Machine-learning estimates for known or invented materials.

* zinc sulphide in F-43m, iron substituting for zinc (FeZn): ML-r2SCAN with HSE06 band edges (remark: further charges may be stable) (-/0) defect level above the top of the valence band 3.04 eV
* Gd1 Li2 Te4 Y1 in P2/m: ML-HSE06 predicted bandgap energy 1.49 eV
* Ag9 F20 Sn1 Y3 in Ima2: ML-r2SCAN K0 63 GPa
* Fr2 I5 O1 U1 in I4mm: ML-r2SCAN+U effective mass (holes) 2.30 m_e
* a-As27Ge8Se52Ta13: ML-r2SCAN+D3 (remark: a learned potential made the glass) predicted gap without tail states 1.62 eV
* Ga4 Si4 Sm3 in Immm: ML-r2SCAN bulk resistivity at room temperature 38.3 μΩ-cm
* MgBr2 (0001) [P-3m1] on Ga2O3 (100) [C2/m]: ML-r2SCAN+rVV10 (remark: this method failed a lab check) work of separation per unit area 0.24 J/m²
* Ag3 La1 O8 Sb2 in C2/m: ML-r2SCAN K0 102 GPa
* MgS1−xTex (x = 0.0625)/MgS1−xSex (x = 0.75) heterostructure grown on GaSb(110): ML-HSE06 + spin-orbit coupling (remark: this method failed a lab check) valence band offset ΔEv (positive if lower in MgS0.25Se0.75) 0.28 eV
* Mo15 P19 in R-3c: ML-r2SCAN formation enthalpy -0.57 eV per atom
* Be1 In2 O4 in Fddd: ML-r2SCAN modulus of rigidity 72 GPa
* InAs1−xPx (x = 0.125)/GaAs1−xSbx (x = 0.5) heterostructure grown on In0.5Ga0.5As(001): ML-HSE06 + spin-orbit coupling (remark: this method failed a lab check) valence band offset ΔEv (positive if lower in GaAs0.5Sb0.5) -0.28 eV
* Mo1 N12 Re5 Ta1 W1 in R3m: ML-PBEsol predicted bandgap energy 0.00 eV
* Hf6 In2 N1 in Fm-3m: ML-r2SCAN formation enthalpy -0.52 eV per atom
* Li2 S3 Se3 in P63mc: ML-r2SCAN+rVV10 (remark: without LO-TO splitting) ω_max(Γ) 444 cm⁻¹
* SrBi2Ta2O9 (110) [Cmc21] on top of KCl (100) [Fm-3m]: ML-r2SCAN+rVV10 with HSE06 band edges valence band offset ΔEv (positive if lower in KCl) 0.67 eV
* a-Si0.68Mg0.22Ta0.1O1.83: ML-r2SCAN+rVV10 (remark: a learned potential made the glass) E_form -2.97 eV per atom
* Cu3 Fe2 Ge3 Mg2 O14 in Pm, neutral magnesium vacancy defect (VMg), Mg-rich regime: ML-r2SCAN+U energy of formation 8.12 eV
* KAgPdF6 in P312: ML-HSE06 predicted bandgap energy 3.05 eV
* YAl7In2Sb10 in Imm2, neutral Sb vacancy, Sb-rich: ML-r2SCAN+rVV10 energy of formation 2.85 eV
* a-Lu0.36Ta0.33Si0.16Ge0.15O1.985: ML-r2SCAN with HSE06's shift (remark: a learned potential made the glass; this method failed a lab check) predicted optical gap E_opt from Tauc extrapolation 5.10 eV
* Fe1 Sb3 Se5 Th7 in Amm2: ML-PBEsol bulk resistivity at room temperature 68 μΩ-cm
* Ca3 Na2 O9 Ta2 in R32: ML-r2SCAN ε∞ 3.29
* SrAl4O7 (110) [C2/c] on top of Ar (100) [Fm-3m]: ML-r2SCAN+rVV10 with HSE06 band edges valence band offset ΔEv (positive if lower in Ar) 4.31 eV